Surrogate-model predictions

film of orthorhombic CaAg (001) on TiSi2 (021) [Cmcm] by surrogate r2SCAN+rVV10 -> work of separation W_sep 1.99 J/m²